PtGe2(010) (Pnnm) on a Cu(100) (Fm-3m) substrate, coincidence cell 4 was studied in ML-r2SCAN+rVV10 (remark: this method failed a lab check), where its W_sep equals 2.45 J/m^2.
Within ML-r2SCAN+rVV10, AcH2(111) (Fm-3m) on a LaCd(100) (Pm-3m) substrate (remark: this method failed a lab check) is found to have a W_sep of 1.28 J/m^2.
Within ML-r2SCAN+rVV10, Fm-3m HfN(100) on F-43m CdS(110) (remark: this method failed a lab check) is found to have a W_sep of 1.33 J/m^2.
Within ML-r2SCAN+rVV10, MoTe2(0001) (P63/mmc) on a BaMg2Sb2(10-11) (P-3m1) substrate (remark: this method failed a lab check) is found to have a W_sep of 0.36 J/m^2.